Formula, Symmetry, Method, Result
In3As2S3, Amm2, ML-r²SCAN+rVV10, magnetic moment per atom 0.000 Bohr magnetons per atom
BaNi2In3, Cmcm, ML-DFT (r2SCAN), max. plasma freq. 3.25 eV
AlSnRu2O8, Pc, ML-hybrid DFT (HSE06), normal-incidence reflectivity from ε∞ 0.213
SiH4N5Cl, P2_12_12_1, ML-r²SCAN+rVV10 shifted to the HSE06 gap, Abbe value 51.3